Machine-learning estimates for possibly hypothetical materials (not first-principles results)

Compound; Space group; Case; Functional; Remark; Result
LiGa2PN4(110) slab; #82; -; ML-r²SCAN; -; E_vac − E_VBM 5.35 eV
Zr2TiRu6Pt3; #123; -; ML-r²SCAN; -; heat of formation -0.57 eV/atom
La3Si4Ge2N11; P4bm; N vacancy; ML-DD-RSH-CAM; further charges may be stable; donor level (+/0) above Ev 3.54 eV
HfSnSe4O12; #2; -; ML-r2SCAN+rVV10; -; heat of formation -1.54 eV/atom
amorphous Si0.6Al0.4O1.8 on SiGe3; -; -; ML-r2SCAN with hybrid band edges; "a learned potential made the glass; this method failed a lab check"; electron injection barrier 3.59 eV
ScFeIr2Ga2; P-3m1; -; ML-r²SCAN; -; incompressibility 175 GPa
Pd2AuIn; #216; Au vacancy migration, path: the easiest; ML-r2SCAN on a learned potential's paths; -; activation energy for migration 0.84 eV
Tl2Mg2USe6; #12; -; ML-r2SCAN+rVV10; -; incompressibility 33.0 GPa